ML-r2SCAN+rVV10 predicts that BiOCl monolayer contacted by Zr(10-10) has an ideal work of separation (unrelaxed) of 3.99 J m⁻².

ML-r2SCAN+rVV10 gives monolayer MoSSe (S side down) on Tl(10-10) an ideal work of separation (unrelaxed) of 0.47 J m⁻².